{"compound": "amorphous Ge0.06Sb0.12Te0.12S0.7", "method": "ML-r2SCAN+rVV10", "remark": "a learned potential made the glass", "energy of formation ΔE_f [eV/atom]": -0.03}
{"compound": "amorphous Nb0.69Hf0.31", "method": "ML-r2SCAN meta-GGA", "remark": "a learned potential made the glass", "energy of formation ΔE_f [eV/atom]": 0.13}
{"compound": "amorphous Hf0.83Si0.1Al0.07O1.965", "method": "ML-r2SCAN+rVV10", "remark": "a learned potential made the glass", "energy of formation ΔE_f [eV/atom]": -3.62}
{"compound": "amorphous Si33Ge67 at 3.189 g/cm³", "method": "ML-r2SCAN+rVV10", "remark": "a learned potential made the glass", "energy of formation ΔE_f [eV/atom]": 0.35}
{"compound": "amorphous Sn0.15Ge0.49Se0.36", "method": "ML-r2SCAN+rVV10", "remark": "a learned potential made the glass", "energy of formation ΔE_f [eV/atom]": -0.09}
{"compound": "amorphous Al0.39Ba0.39Zr0.22O1.415", "method": "ML-r2SCAN+rVV10", "remark": "a learned potential made the glass", "energy of formation ΔE_f [eV/atom]": -3.34}
{"compound": "amorphous Si9Te45S46", "method": "ML-r2SCAN+rVV10", "remark": "a learned potential made the glass", "energy of formation ΔE_f [eV/atom]": -0.10}
{"compound": "amorphous SiZrBOxNy (Si:Zr:B = 80:16:4, O:N = 77:23)", "method": "ML-r2SCAN+rVV10", "remark": "a learned potential made the glass", "energy of formation ΔE_f [eV/atom]": -2.53}
{"compound": "amorphous Ti41Pb24La23Bi12 oxide", "method": "ML-r2SCAN+rVV10", "remark": "a learned potential made the glass", "energy of formation ΔE_f [eV/atom]": -2.84}
{"compound": "amorphous Ti0.39Ge0.56Sb0.05", "method": "ML-r2SCAN+rVV10", "remark": "a learned potential made the glass", "energy of formation ΔE_f [eV/atom]": -0.22}
{"compound": "amorphous Co82B9Y6Al3", "method": "ML-r2SCAN meta-GGA", "remark": "a learned potential made the glass", "energy of formation ΔE_f [eV/atom]": 0.02}
{"compound": "amorphous Ni0.79B0.21", "method": "ML-r2SCAN meta-GGA", "remark": "a learned potential made the glass", "energy of formation ΔE_f [eV/atom]": -0.06}
{"compound": "amorphous Ge0.24As0.5Se0.26", "method": "ML-r2SCAN+rVV10", "remark": "a learned potential made the glass", "energy of formation ΔE_f [eV/atom]": 0.00}
{"compound": "amorphous Si62P30C8 oxynitride with 59% N", "method": "ML-r2SCAN+rVV10", "remark": "a learned potential made the glass", "energy of formation ΔE_f [eV/atom]": -1.55}
{"compound": "amorphous HfSiOxNy (Hf:Si = 69:31, O:N = 88:12)", "method": "ML-r2SCAN+rVV10", "remark": "a learned potential made the glass", "energy of formation ΔE_f [eV/atom]": -3.21}
{"compound": "amorphous Si62Ni38 oxynitride with 23% N", "method": "ML-r2SCAN+rVV10", "remark": "a learned potential made the glass", "energy of formation ΔE_f [eV/atom]": -2.14}
{"compound": "amorphous Mg0.47Si0.13Te0.4", "method": "ML-r2SCAN+rVV10", "remark": "a learned potential made the glass", "energy of formation ΔE_f [eV/atom]": -0.65}
{"compound": "amorphous Ti0.54Ta0.35Al0.11O2.12", "method": "ML-r2SCAN+rVV10", "remark": "a learned potential made the glass", "energy of formation ΔE_f [eV/atom]": -3.17}
{"compound": "amorphous Lu0.36Si0.34Nb0.3O1.97", "method": "ML-r2SCAN+rVV10", "remark": "a learned potential made the glass", "energy of formation ΔE_f [eV/atom]": -3.21}
{"compound": "amorphous Nb0.4Ti0.39Ge0.21O2.2", "method": "ML-r2SCAN+rVV10", "remark": "a learned potential made the glass", "energy of formation ΔE_f [eV/atom]": -2.78}
{"compound": "amorphous Ti0.32Hf0.29Nb0.21Zr0.18O2.105", "method": "ML-r2SCAN+rVV10", "remark": "a learned potential made the glass", "energy of formation ΔE_f [eV/atom]": -3.39}
{"compound": "amorphous Al58La42 oxide", "method": "ML-r2SCAN+rVV10", "remark": "a learned potential made the glass", "energy of formation ΔE_f [eV/atom]": -3.47}
{"compound": "amorphous Co0.79Mg0.09P0.12", "method": "ML-r2SCAN meta-GGA", "remark": "a learned potential made the glass", "energy of formation ΔE_f [eV/atom]": -0.05}
{"compound": "amorphous Si–C (87 at.% Si and 13 at.% C, density 2.202 g/cm³)", "method": "ML-r2SCAN+rVV10", "remark": "a learned potential made the glass", "energy of formation ΔE_f [eV/atom]": 0.33}
{"compound": "amorphous Hf0.51N0.49 (density 2.661 g/cm³)", "method": "ML-r2SCAN+rVV10", "remark": "a learned potential made the glass", "energy of formation ΔE_f [eV/atom]": -1.63}
{"compound": "amorphous Co0.93B0.07", "method": "ML-r2SCAN meta-GGA", "remark": "a learned potential made the glass", "energy of formation ΔE_f [eV/atom]": 0.10}
{"compound": "amorphous Ge0.68Te0.21Se0.11", "method": "ML-r2SCAN+rVV10", "remark": "a learned potential made the glass", "energy of formation ΔE_f [eV/atom]": 0.10}
{"compound": "amorphous Ti0.77Bi0.23O1.885", "method": "ML-r2SCAN+rVV10", "remark": "a learned potential made the glass", "energy of formation ΔE_f [eV/atom]": -2.92}
{"compound": "amorphous ZnZrBOxNy (Zn:Zr:B = 75:16:9, O:N = 84:16)", "method": "ML-r2SCAN+rVV10", "remark": "a learned potential made the glass", "energy of formation ΔE_f [eV/atom]": -1.83}
{"compound": "amorphous Co63B23Ta7P7", "method": "ML-r2SCAN meta-GGA", "remark": "a learned potential made the glass", "energy of formation ΔE_f [eV/atom]": -0.10}
{"compound": "amorphous SiCaAlOxNy (Si:Ca:Al = 59:29:12, O:N = 56:44)", "method": "ML-r2SCAN+rVV10", "remark": "a learned potential made the glass", "energy of formation ΔE_f [eV/atom]": -2.29}
{"compound": "amorphous Ge0.27Sb0.43S0.3", "method": "ML-r2SCAN+rVV10", "remark": "a learned potential made the glass", "energy of formation ΔE_f [eV/atom]": -0.02}